Sn(100) deposited on IrO2(101) by ML-r2SCAN+rVV10 => vertical distance across the interface 1.69 angstrom
Mg3Rh3Zn2Ga [P-62m] by ML-DFT (r2SCAN) => reflectivity at 450 nm 48.0 %
Ti2AlSn3 [Amm2] by ML-DFT (r2SCAN) => Im ε_inter at ħω = 0.5 eV 40.2
NbZrSi [Fmmm] by ML-DFT (r2SCAN) => elastic stiffness constant C44 111.9 GPa
Sr3Ce2ZrAs6 [C2/m] by ML-r2SCAN+rVV10 and r2SCAN => dimensionless Fröhlich hole–phonon coupling constant 0.68
Co2NiF6 [P42/mnm] by ML-r2SCAN+U => paramagnetic Curie–Weiss temperature -74 K
AgGaTiS4 [Imma], at 300 K by ML-DFT (r2SCAN) => phononic thermal diffusivity 0.72 mm²/s
AuPd7 [Fm-3m] by ML-DFT (r2SCAN) => elastic stiffness constant C11 223 GPa
Pr3FeSn [Pm-3m] by ML-DFT (r2SCAN) => DOS at the Fermi level (SOC included) 0.541 per eV per atom
GaAlTa2O8 [I-4] by ML-DFT (r2SCAN) => ΔE to next CB 0.13 eV
Ge20H24Be2Cl4N2O4 [P-1] by ML-r2SCAN+rVV10 => elastic stiffness constant C44 8.9 GPa
film of Pm-3m Ti3AlC(100) on Fm-3m Al(100), fit 2 by ML-r2SCAN+rVV10 => Φ(film) − Φ(substrate) 0.01 eV